# Neural-network predictions for possibly hypothetical materials

crystal; theory; remark; result
melt-quenched amorphous Ga–Sb–Te (12 at.% Ga, 19 at.% Sb and 69 at.% Te); ML-r2SCAN+D3; a learned potential made the glass; estimated energy gap excluding band tails 1.0 eV
melt-quenched amorphous Si-Ti-O-N (cation ratio Si:Ti = 56:44, N/(N+O) = 0.06); ML-HSE; a learned potential made the glass; estimated bandgap with tail states 3.8 eV
amorphous Si69Y21Ti10 oxynitride with 40% N; ML-HSE; a learned potential made the glass; estimated bandgap with tail states 3.4 eV
amorphous Si24Sb13S56Te7; ML-HSE; a learned potential made the glass; estimated energy gap excluding band tails 2.8 eV
melt-quenched amorphous La–As–Sb–Te (10 at.% La, 6 at.% As, 16 at.% Sb and 68 at.% Te); ML-r2SCAN+D3; a learned potential made the glass; estimated energy gap excluding band tails 1.1 eV
melt-quenched amorphous Ga–Ge–As (51 at.% Ga, 38 at.% Ge and 11 at.% As); ML-HSE; a learned potential made the glass; estimated energy gap excluding band tails 1.8 eV
amorphous Ta72S28 oxide; ML-r²SCAN; a learned potential made the glass; estimated bandgap with tail states 3.4 eV
amorphous Si52Ta40Ti8 oxynitride with 17% N; ML-r²SCAN; a learned potential made the glass; estimated bandgap with tail states 2.6 eV
melt-quenched amorphous Si-Sc-Al-O-N (cation ratio Si:Sc:Al = 78:16:6, N/(N+O) = 0.29); ML-r²SCAN; a learned potential made the glass; estimated bandgap with tail states 3.2 eV
melt-quenched amorphous SiYScAlOx (Si:Y:Sc:Al = 47:25:24:4); ML-HSE; a learned potential made the glass; estimated bandgap with tail states 5.7 eV
melt-quenched amorphous Mg-Ta-O-N (cation ratio Mg:Ta = 55:45, N/(N+O) = 0.21); ML-HSE; a learned potential made the glass; estimated bandgap with tail states 3.9 eV
melt-quenched amorphous YAlMgOx (Y:Al:Mg = 68:25:7); ML-r²SCAN; a learned potential made the glass; estimated bandgap with tail states 4.0 eV
melt-quenched amorphous Si–As–Sb–Te–Se (7 at.% Si, 22 at.% As, 9 at.% Sb, 11 at.% Te and 51 at.% Se); ML-HSE; a learned potential made the glass; estimated energy gap excluding band tails 2.1 eV
melt-quenched amorphous Si-Al-O-N (cation ratio Si:Al = 54:46, N/(N+O) = 0.4); ML-HSE; a learned potential made the glass; estimated bandgap with tail states 4.4 eV
amorphous La62Se33Ti5 oxynitride with 40% N; ML-HSE; a learned potential made the glass; estimated bandgap with tail states 3.3 eV
amorphous As24Ge14Te62; ML-r2SCAN+D3; a learned potential made the glass; estimated energy gap excluding band tails 1.0 eV
amorphous Si59Sc28Al13 oxynitride with 21% N; ML-r²SCAN; a learned potential made the glass; estimated bandgap with tail states 3.4 eV
melt-quenched amorphous SiTaTiOx (Si:Ta:Ti = 73:18:9); ML-HSE; a learned potential made the glass; estimated bandgap with tail states 5.1 eV
melt-quenched amorphous Si-Mg-O-N (cation ratio Si:Mg = 85:15, N/(N+O) = 0.14); ML-HSE; a learned potential made the glass; estimated bandgap with tail states 4.9 eV
melt-quenched amorphous Ta-Y-O-N (cation ratio Ta:Y = 85:15, N/(N+O) = 0.37); ML-r²SCAN; a learned potential made the glass; estimated bandgap with tail states 2.6 eV
melt-quenched amorphous YSiOx (Y:Si = 74:26); ML-r²SCAN; a learned potential made the glass; estimated bandgap with tail states 4.3 eV
melt-quenched amorphous Ga–As–Se–S (15 at.% Ga, 41 at.% As, 4 at.% Se and 40 at.% S); ML-HSE; a learned potential made the glass; estimated energy gap excluding band tails 2.1 eV
melt-quenched amorphous Ge–Si–Te–Se (24 at.% Ge, 6 at.% Si, 21 at.% Te and 49 at.% Se); ML-HSE; a learned potential made the glass; estimated energy gap excluding band tails 1.9 eV
melt-quenched amorphous Ga–As–Se (12 at.% Ga, 24 at.% As and 64 at.% Se); ML-r2SCAN+D3; a learned potential made the glass; estimated energy gap excluding band tails 1.6 eV
amorphous Si88Ta12 oxide; ML-HSE; a learned potential made the glass; estimated bandgap with tail states 5.8 eV
melt-quenched amorphous Ge–Si–As–Te–Se (8 at.% Ge, 16 at.% Si, 10 at.% As, 61 at.% Te and 5 at.% Se); ML-r2SCAN+D3; a learned potential made the glass; estimated energy gap excluding band tails 1.1 eV
melt-quenched amorphous Sr-Si-Y-O-N (cation ratio Sr:Si:Y = 55:34:11, N/(N+O) = 0.32); ML-r²SCAN; a learned potential made the glass; estimated bandgap with tail states 2.4 eV
melt-quenched amorphous Ge–Sb–S (6 at.% Ge, 17 at.% Sb and 77 at.% S); ML-HSE; a learned potential made the glass; estimated energy gap excluding band tails 2.3 eV
amorphous Y55Si45 oxide; ML-HSE; a learned potential made the glass; estimated bandgap with tail states 5.6 eV
melt-quenched amorphous Ge–Te–Se (55 at.% Ge, 21 at.% Te and 24 at.% Se); ML-r2SCAN+D3; a learned potential made the glass; estimated energy gap excluding band tails 1.2 eV
melt-quenched amorphous Si–As–S (31 at.% Si, 42 at.% As and 27 at.% S); ML-r2SCAN+D3; a learned potential made the glass; estimated energy gap excluding band tails 1.8 eV
melt-quenched amorphous SiAlTiOx (Si:Al:Ti = 56:25:19); ML-r²SCAN; a learned potential made the glass; estimated bandgap with tail states 3.1 eV